Approximate values: calculated results with some random noise added.

In approximate r2SCAN with HSE06 band edges, the Schottky barrier to the valence band associated with a NiB/Si(100) stack (remark: this method failed its lab check) is 0.59 eV.
We consider crystalline Os/a-HfSiO4, interfacial oxygen 4.5 nm⁻² (remark: a learned potential made the glass), for which the approximate DFT-r2SCAN unrelaxed work of separation is 0.40 J m⁻².
Using approximate DFT-HSE06, we find that the binding energy Eb (positive = bound) for (N_{O}-V_{O})^{7+} formed from N_{O}^{5+} + V_{O}^{2+} for the N_{O}–V_{O} center in m-hafnium oxide (remark: the host may rearrange around N_O–v_O(+7); N_O–v_O(+7) may not be converged; N_O(+5) may not be converged) is -1.34 eV.
For reference, the approximate PBE0 transition level (7+/6+) above Ev for the N_{O}–V_{O} center in zircon-type hafnium silicate (remark: the host may rearrange around N_O–v_O(+7); N_O–v_O(+7) may not be converged; the host may rearrange around N_O–v_O(+6); N_O–v_O(+6) may not be converged) is 1.0 eV.
The predicted E_mig for 3D diffusion for the S–vacancy pair moving on the As sublattice in zinc-blende gallium arsenide (2- charge state), using approximate DFT-HSE06, is 2.93 eV.
For the binding energy Eb (positive = bound) for neutral defects of La on Al's site next to Zr on Al's site in α-Al2O3 (R-3c), approximate DFT-HSE06 yields about 0.40 eV.
Density functional theory with approximate DFT-r2SCAN puts the migration barrier ΔEm in all three dimensions (upper limit) for the Sn–vacancy pair moving on the Si sublattice in 4H-silicon carbide (2- charge state, unpaired electrons: 2) at about 4.10 eV.
Note on interstitial F diffusion in orthorhombic disilicon dinitride oxide (1- charge state): upper limit on E_mig for (1 0 0) in-plane diffusion with approximate DFT-r2SCAN is about 2.25 eV.
At the approximate r2SCAN+rVV10 with HSE06 band edges level, the conduction band offset Ec(SrCN2) − Ec(BaMg2P2) for the SrCN2(01-12)/BaMg2P2(0001) heterojunction is 0.7 eV.
For the metastable acceptor level (0/−) below Ec for Mg on Al's site next to N on O's site in rhombohedral LaAlO3 (R-3c) (remark: Mg_Al–N_O(0) is lower with its parts further apart), the approximate DFT-HSE06 value is about 3.57 eV.
With the approximate r2SCAN (VASP, relaxed, cells: 2, spin orbit: False) functional, the ΔΦBn for the antimony impurity occupying silicon site 1 in plane 2, surrounded by 4 Si, at an amorphous Mo0.33Si0.67 contact on silicon (sample 4) works out to about -0.29 eV.
Approximate DFT-HSE06 | N on O's site next to interstitial Ga in β-Ga2O3 (C2/m) | binding energy Eb (positive = bound) for (N_{O}-Ga_{i})^{2+} formed from N_{O}^{-} + Ga_{i}^{3+} | 2.0 eV
Estimated binding energy Eb (positive = bound) for (S_{C}-Si_{C})^{0} formed from S_{C}^{0} + Si_{C}^{0} for the S_{C}–Si_{C} center in carbon (Fd-3m) (approximate DFT-HSE06): -0.4 eV.
